Machine-learning estimates, not calculations

estimated hybrid DFT (HSE06) run on diamond cubic Si (Fd-3m), vacancy of Si next to interstitial Cu finished: binding energy (positive if they attract) (v_Si(0) + Cu_i(+1) → v_Si–Cu_i(+1)) = 1.22 eV
ML-predicted hybrid DFT (HSE06) run on HfZrO4 (Pc), Sc on Hf's site next to interstitial O, an ordered alloy (remark: shallow levels aren't counted) finished: transition level below conduction band (+1/-1) = 4.35 eV
ML-estimated hybrid DFT (HSE06) run on zinc-blende GaAs (F-43m), F on As's site next to Ga on As's site finished: binding energy (positive if they attract) (F_As(+2) + Ga_As(-2) → F_As–Ga_As(0)) = 1.41 eV
estimated hybrid DFT (HSE06) run on rhombohedral perovskite LaAlO3, hydrogen in an interstitial position next to sulfur at the oxygen position (remark: shallow levels aren't counted) finished: transition level above valence band (+7/+5) = 0.37 eV
ML-hybrid DFT (HSE06) run on α-quartz SiO2, niobium at the silicon position next to potassium at the silicon position finished: binding energy (positive if they attract) (K_Si(+1) + Nb_Si(+1) → K_Si–Nb_Si(+2)) = 0.46 eV
surrogate hybrid DFT (HSE06) run on zinc blende CdTe, magnesium at the cadmium position next to bromine at the tellurium position finished: binding energy (positive if they attract) (between neutral defects) = 0.2 eV
estimated hybrid DFT (HSE06) run on InGaZnO4 (P2/m), Nb on Ga's site next to a vacancy of Ga, an ordered alloy finished: binding energy (positive if they attract) (between neutral defects) = 4.93 eV
ML-estimated DFT (r2SCAN) run on fluorite-type CaF2, Si_i diffusion, 4+ charge state finished: migration barrier = 2.43 eV
estimated hybrid DFT (HSE06) run on monoclinic HfO2, vanadium in an interstitial position next to fluorine at the oxygen position (remark: shallow levels aren't counted) finished: transition level above valence band (+3/+2) = 3.01 eV
ML-predicted DFT (r2SCAN) run on cuprite Cu2O, W_i diffusion, 3+ charge state finished: migration barrier = 1.03 eV
ML-estimated hybrid DFT (HSE06) run on wurtzite GaN (P6_3mc, No. 186), fluorine in an interstitial position next to carbon at the nitrogen position finished: binding energy (positive if they attract) (C_N(+1) + F_i(+1) → C_N–F_i(+2)) = 2.68 eV
ML-estimated hybrid DFT (HSE06) run on A-type La2O3, copper in an interstitial position next to the oxygen vacancy finished: binding energy (positive if they attract) (between neutral defects) = 1.04 eV
ML-estimated DFT (r2SCAN) run on 3C-SiC, W_i diffusion, 6+ charge state finished: migration barrier = 3.5 eV
surrogate hybrid DFT (HSE06) run on zinc blende ZnTe, manganese in an interstitial position next to tin at the zinc position finished: binding energy (positive if they attract) (between neutral defects) = 0.35 eV
ML-estimated hybrid DFT (HSE06) run on rutile GeO2, silicon at the oxygen position next to beryllium at the germanium position finished: binding energy (positive if they attract) (Be_Ge(0) + Si_O(+4) → Be_Ge–Si_O(+4)) = 6.04 eV
surrogate hybrid DFT (HSE06) run on diamond-cubic Ge (Fd-3m, No. 227), oxygen in an interstitial position next to substitutional gallium finished: binding energy (positive if they attract) (Fermi level at the conduction band's bottom) = 0.12 eV